Predictions of a model fitted to DFT:

tetragonal Ba₂Tl₂H₂AuO₂ (I4, no. 79)
functional: ML-DFT-r2SCAN
electron DOS mass mde: 1.11 m₀

tetragonal yttrium disilicide (I4₁/amd, no. 141)
functional: ML-DFT-r2SCAN
cv at 298 K: 0.468 J g⁻¹ K⁻¹

trigonal Cs₂PtP₂ (P-3m1, no. 164)
functional: ML-DFT-r2SCAN
cohesion energy calculated with SO coupling: 3.32 eV per atom

NaNO2 (P-1)
functional: ML-r2SCAN shifted to the HSE06 gap
long-wavelength refractive-index anisotropy: 0.39

Ca6Zn21In3Pd3Rh2 (C2/m)
functional: ML-DFT-r2SCAN
reflectivity at the dip: 57.3 %

monoclinic Ra₄Ca₆Ta₃V₂Bi₅O₃₀ (P2₁, no. 4)
functional: ML-DFT-r2SCAN
cv at 298 K: 0.308 J g⁻¹ K⁻¹

orthorhombic K₂Co₃Se₄ (Fmmm, no. 69)
functional: ML-DFT-r2SCAN
E(next same-spin CB) − E(lowest CB): 0.09 eV

CuSe2O5 (C2/c)
functional: ML-r2SCAN+rVV10
vibrational free energy F_vib at T = 600 K: -62 meV atom⁻¹

triclinic MgAu₈In₃ (P1, no. 1)
functional: ML-DFT-r2SCAN
interband part of Im ε(ω) at a photon energy of 3 eV: 7.28

hexagonal Zr₃SiC₂ (P6₃/mmc, no. 194)
functional: ML-DFT-r2SCAN
R(450 nm): 47.6 %

glassy GeSbTe (atomic ratio Ge:Sb:Te = 27:16:57)
functional: ML-r2SCAN+rVV10
remark: a learned potential made the glass
average CN: 2.8

orthorhombic SrAgSi (Pnma, no. 62)
functional: ML-DFT-r2SCAN
real dielectric function ε1(633 nm): 6.5

Ga6Ir7Pt16 (Fm-3m)
functional: ML-DFT-r2SCAN
luminous transmittance T_lum for a 10 nm thin film: 16.2 %

monoclinic Ba₃GdRuSbO₉ (C2/m, no. 12)
functional: ML-r2SCAN+U
33 component of the elastic stiffness tensor in Voigt notation: 215 GPa

Ca2YCd6PdPt2 (Pmm2)
functional: ML-DFT-r2SCAN
33 component of the elastic stiffness tensor in Voigt notation: 104 GPa

monoclinic Ni₄GeRe₃ (P2₁/m, no. 11)
functional: ML-DFT-r2SCAN
66 component of the elastic stiffness tensor in Voigt notation: 117.7 GPa